Machine-learning estimates for possibly hypothetical materials (not simulated directly).

[ML-r2SCAN+rVV10] orthorhombic SrEr2Se4 (strontium erbium selenide) in #62 (remark: without LO-TO splitting): highest Γ-point phonon frequency = 219 cm-1
[ML-r2SCAN with HSE06 band edges] ZrW2 in contact with AlAs(110) (remark: this method failed a lab check): electron barrier height = 0.61 eV